According to ML-r2SCAN, Ga3AlO4F4 (space group P-1) has a static relative permittivity of 9. At the ML-r2SCAN level, SrGe4O9 (space group P321) shows a static relative permittivity of 13. According to ML-r2SCAN+U and HSE06, Ba5Gd8Co4O21 (space group I4/m, No. 87) has a static relative permittivity of 23. According to ML-r2SCAN+U and HSE06, SrFe2(V2O7)2 (space group P-1) has a static relative permittivity of 14. At the ML-r2SCAN level, Sc2Hf2O5Se2 (space group I4/mmm, No. 139) shows a static relative permittivity of 17. According to ML-r2SCAN and r2SCAN+rVV10, Ba2AcGaTe5 (space group Cmc21, No. 36) has a static relative permittivity of 14. According to ML-r2SCAN and HSE06, Ni2KCuF6 (space group Fm-3m, No. 225) has a static relative permittivity of 7. At the ML-HSE06 level, ScGa(BO3)2 (space group R-3) shows a static relative permittivity of 12. At the ML-r2SCAN and r2SCAN+rVV10 level, ordered Sr0.5Ca0.5Se (space group R-3m, No. 166) shows a static relative permittivity of 11. At the ML-r2SCAN and HSE06 level, K5ThF9 (space group Cmc21, No. 36) shows a static relative permittivity of 7. At the ML-HSE06 level, LaVSO3 (space group P21/c, No. 14) shows a static relative permittivity of 18. According to ML-r2SCAN and r2SCAN+rVV10, ordered In0.5Ga1.5TeMo (space group P312, No. 149) has a static relative permittivity of 31. According to ML-HSE06, SrMnO3 (space group R-3, No. 148) has a static relative permittivity of 17. According to ML-r2SCAN, ordered GeTe0.25Se0.25S1.5C (space group C2221, No. 20) has a static relative permittivity of 8. At the ML-r2SCAN level, Zn16Hf7VO32 (space group C2/m, No. 12) shows a static relative permittivity of 17. At the ML-r2SCAN+U and HSE06 level, CrNi2H6F17 (space group Pc, No. 7) shows a static relative permittivity of 5.1.